## TaCu4Pd2RhO12 in P-1
ML-r2SCAN shifted to the HSE06 gap results
refractive index at long wavelengths: 3.14